Surrogate-model predictions

## anti-ThCr2Si2-type Gd₂BiO₂(101)/cubic HfW₂(110)
surrogate r2SCAN+rVV10 results
ideal work of separation: 2.98 J/m^2

## Al(001)/PbWO₄(001)
surrogate r2SCAN+rVV10 results
remark: this method failed a lab check: a work of adhesion's change between two substrates
ideal work of separation: 0.93 J/m^2

## Fm-3m InTe(111) on P63/mcm Hf5Ge3(10-11)
surrogate r2SCAN+rVV10 results
ideal work of separation: 2.18 J/m^2

## orthorhombic Pd₇Se₄(110)/scheelite-type SrZnF₄(101)
surrogate r2SCAN+rVV10 results
remark: this method failed a lab check: work of separation
ideal work of separation: 0.67 J/m^2

## Cd(0001)/α-cristobalite-type SiO₂(001)
surrogate r2SCAN+rVV10 results
remark: this method failed a lab check: a work of adhesion's change between two substrates
ideal work of separation: 0.91 J/m^2

## tetragonal Mo₅Si₃(110)/cubic Mg₂Sn(110)
surrogate r2SCAN+rVV10 results
remark: this method failed a lab check: work of separation
ideal work of separation: 2.15 J/m^2

## P-3m1 Pr2O2S(0001) on R-3m GaGeTe(0001)
surrogate r2SCAN+rVV10 results
ideal work of separation: 0.42 J/m^2

## orthorhombic ZrSi(001)/orthorhombic Ca₂Si(011)
surrogate r2SCAN+rVV10 results
remark: this method failed a lab check: work of separation
ideal work of separation: 1.51 J/m^2

## Pm-3n Nb3Ge(100) on I41md TaAs(001)
surrogate r2SCAN+rVV10 results
ideal work of separation: 4.31 J/m^2

## I-42m V3S(100) on Cmce Ba5Sb4(100)
surrogate r2SCAN+rVV10 results
remark: this method failed a lab check: work of separation
ideal work of separation: 1.77 J/m^2

## Fm-3m PtSn2(111) on Pm-3m Fe4N(110)
surrogate r2SCAN+rVV10 results
ideal work of separation: 2.3 J/m^2

## orthorhombic Pt₃Ge₂(100)/monoclinic Nb₂O₅(111)
surrogate r2SCAN+rVV10 results
remark: this method failed a lab check: work of separation
ideal work of separation: 1.02 J/m^2

## P63/mmc Ti3AlC2(0001) on Pnma Sr2Si(100)
surrogate r2SCAN+rVV10 results
remark: this method failed a lab check: work of separation
ideal work of separation: 1.84 J/m^2

## Pnma SrH2(011) on Pnnm CaCl2(010)
surrogate r2SCAN+rVV10 results
ideal work of separation: 0.69 J/m^2

## tetragonal FePt(001)/tetragonal PtS(101)
surrogate r2SCAN+rVV10 results
remark: this method failed a lab check: work of separation
ideal work of separation: 2.77 J/m^2

## Pd(001)/rock salt-type TaN(110)
surrogate r2SCAN+rVV10 results
remark: this method has passed no lab check, and failed one on pairs that react
ideal work of separation: 4.06 J/m^2

## orthorhombic CrB(010)/rhombohedral PtTe(0001)
surrogate r2SCAN+rVV10 results
ideal work of separation: 2.31 J/m^2

## bcc Nb(100)/trigonal TiTe₂(0001)
surrogate r2SCAN+rVV10 results
ideal work of separation: 2.14 J/m^2

## orthorhombic CaAg(001)/hexagonal Mg(0001)
surrogate r2SCAN+rVV10 results
ideal work of separation: 1.39 J/m^2

## monoclinic TaSe₃(001)/antiperovskite Na₃OCl(110)
surrogate r2SCAN+rVV10 results
remark: this method failed a lab check: work of separation
ideal work of separation: 0.46 J/m^2

## cubic Laves phase ScNi₂(100)/cubic MgAg(110)
surrogate r2SCAN+rVV10 results
ideal work of separation: 2.68 J/m^2

## cubic SrPd₂(100)/cubic AgBr(100)
surrogate r2SCAN+rVV10 results
remark: this method failed a lab check: work of separation
ideal work of separation: 1.71 J/m^2

## Zn(0001)/PtSi(011)
surrogate r2SCAN+rVV10 results
remark: this method has passed no lab check, and failed one on pairs that react
ideal work of separation: 1.68 J/m^2

## Y(0001)/NbO(110)
surrogate r2SCAN+rVV10 results
remark: this method has passed no lab check, and failed one on pairs that react
ideal work of separation: 3.29 J/m^2

## tetragonal Ta₂B(001)/hexagonal GdInO₃(10-10)
surrogate r2SCAN+rVV10 results
remark: this method failed a lab check: work of separation
ideal work of separation: 2.56 J/m^2

## TaN(10-10) (P-6m2)/orthorhombic LaYO₃(100)
surrogate r2SCAN+rVV10 results
remark: this method failed a lab check: work of separation
ideal work of separation: 1.46 J/m^2

## cubic Cu₃Au(100)/cubic RuAl(100)
surrogate r2SCAN+rVV10 results
ideal work of separation: 4.13 J/m^2

## cubic LaRh₂(111)/cubic TiIr₃(110)
surrogate r2SCAN+rVV10 results
ideal work of separation: 3.72 J/m^2

## P6/mmm TiB2(0001) on Fddd Ag2SO4(001)
surrogate r2SCAN+rVV10 results
remark: this method failed a lab check: work of separation
ideal work of separation: 3.19 J/m^2

## cubic Mo₃Ge(100)/fcc Pd(111)
surrogate r2SCAN+rVV10 results
ideal work of separation: 4.27 J/m^2

## Fm-3m LaH2(110) on P21/c Ca3WO6(001)
surrogate r2SCAN+rVV10 results
remark: this method failed a lab check: work of separation
ideal work of separation: 1.25 J/m^2

## orthorhombic LaCrO₃(100)/monoclinic ZrSe₃(001)
surrogate r2SCAN+rVV10 results
ideal work of separation: 0.43 J/m^2